# Values estimated by a neural network

Calculations on Cr2TiN3 [I4/mmm] with ML-r²SCAN yield a hydrostatic bulk modulus of 261 GPa. With ML-r²SCAN+rVV10, we obtain for C24H20GaCl4P [I-4] a hydrostatic bulk modulus of 13 GPa. With ML-r²SCAN, we obtain for Zr4MnFe5 [P4/mmm] a hydrostatic bulk modulus of 111 GPa. With ML-r²SCAN, we obtain for Ag4As [P1] a hydrostatic bulk modulus of 85 GPa. Calculations on Be10H10N2O4 [P21/c] with ML-r²SCAN+rVV10 yield a hydrostatic bulk modulus of 38 GPa. Calculations on Ca2MoPdRhCN9 [R-3m] with ML-r²SCAN yield a hydrostatic bulk modulus of 95 GPa. With ML-r²SCAN, we obtain for BaTiS3 [P63/mmc] a hydrostatic bulk modulus of 55 GPa. Calculations on Ca14AgCoO16 [Pmmm] with ML-r²SCAN+U yield a hydrostatic bulk modulus of 116 GPa. With ML-r²SCAN+rVV10, we obtain for Na2Ag3O40 [I4/mcm] a hydrostatic bulk modulus of 16 GPa. Calculations on Te3H5N9O3 [P21] with ML-r²SCAN+rVV10 yield a hydrostatic bulk modulus of 22 GPa. Calculations on Mn7BiMo3F28 [Fddd] with ML-r²SCAN+U yield a hydrostatic bulk modulus of 87 GPa. Calculations on Ba7CaIn16Pd4Ru4 [Amm2] with ML-r²SCAN yield a hydrostatic bulk modulus of 48 GPa. Calculations on LaTcAsF [P-1] with ML-r²SCAN yield a hydrostatic bulk modulus of 98 GPa. With ML-r²SCAN, we obtain for TiPt2Zn [Fm-3m] a hydrostatic bulk modulus of 194 GPa. Calculations on MgSr6S8 [Fm-3m] with ML-r²SCAN yield a hydrostatic bulk modulus of 48 GPa. Calculations on SrHf2Mg [P4mm] with ML-r²SCAN yield a hydrostatic bulk modulus of 43 GPa. Calculations on Y4ZnGa3 [Pmm2] with ML-r²SCAN yield a hydrostatic bulk modulus of 69 GPa. Calculations on Mo4Co8AgSi3 [R-3m] with ML-r²SCAN yield a hydrostatic bulk modulus of 229 GPa. With ML-r²SCAN, we obtain for La2ZnHfAs4 [P2/m] a hydrostatic bulk modulus of 77 GPa. With ML-r²SCAN, we obtain for Rb6Na4Te6Pd15O4 [P3m1] a hydrostatic bulk modulus of 37 GPa. With ML-r²SCAN, we obtain for Zr2Pt2Ge [P4/mbm] a hydrostatic bulk modulus of 164 GPa. Calculations on Fe3Ag5Sn2TeSe6 [Pm] with ML-r²SCAN yield a hydrostatic bulk modulus of 50 GPa. Calculations on CaYS2O8 [P-3m1] with ML-r²SCAN+U yield a hydrostatic bulk modulus of 72 GPa. With ML-r²SCAN, we obtain for O5CaIr4 [P4/mmm] a hydrostatic bulk modulus of 205 GPa.